Estimates, from a fitted model

For each compound: ML-estimated compression modulus [GPa]; ML-estimated atomic volume [Å³ per atom]; ML-estimated highest phonon frequency [cm⁻¹]
Cs3As2Cl9 = 12.8 31.0 331
Cs₂Ba₃V₃.₂P₀.₈O₁₄ = 46.7 17.63 1064
MnPPd = 113 14.46 367
V₀.₁₅Cu₁.₈₅O (#224) = 113 12.61 650
Nb₀.₄₂₈Ta₀.₆₄₂S₂ (#160) = 58 19.20 410
Sr(ClO₃)₂ = 28.5 15.37 1035
TiSb₂O₇ (#70) = 148 11.87 903
La₆MoO₁₂ = 120 15.83 732
CsYP₂O₇ = 44.9 16.55 1193
Co₀.₂₉Mn₀.₇₁Sc₂O₄ = 178 11.93 685
La₄Mn₃Si₃O₁₅ = 127 12.94 937
BeGa₂S₄ = 62 19.17 514
Mg₂AsSe₄ (#62) = 40.6 24.3 323
YNdV₂O₈ = 121 13.89 894
Ga₀.₉₄B₀.₀₆ = 65 18.37 470
NdRh4Sb12 = 96 23.6 223
Tl₃VI₆ = 13.7 39.0 198
Cr₂C = 242 9.58 646
Rb₇Pd₂I₁₅ = 10.7 43.3 191
Ba₀.₉₂Ni₄Sb₃.₇₁Sn₈.₂₉ (#204) = 82 22.8 204
Sm38ZnO58 = 143 15.45 587
Pt6FeSn2 (P-62m) = 211 15.81 203
BaNd₂Y₂S₇ = 69 24.7 348
Er₂PbS₄ = 67 23.7 305